Surrogate-model predictions

Formula, Method, Remark, Work of interfacial separation [J m-2]
Ir(110)/ZnGa2Se4(001) junction, estimated r2SCAN+rVV10, this method failed a lab check: work of separation, 2.84
MgB7(001)/SrZnO2(001) junction, estimated r2SCAN+rVV10, -, 2.41
Pt5Se4(001)/V5Si3(110) junction, estimated r2SCAN+rVV10, -, 2.85
TaN(10-10) [P-6m2]/LaRh2(100) junction, estimated r2SCAN+rVV10, -, 2.59
TaRu(101)/ThIr5(10-10) junction, estimated r2SCAN+rVV10, -, 5.13
ScPd3(110)/Au(110) junction, estimated r2SCAN+rVV10, -, 3.76
P4/mmm TiAl(101) on P63/mmc Re(0001), estimated r2SCAN+rVV10, -, 5.26
I4/mmm ZrH2(101) on P4/mmm CuAu(101), estimated r2SCAN+rVV10, -, 2.4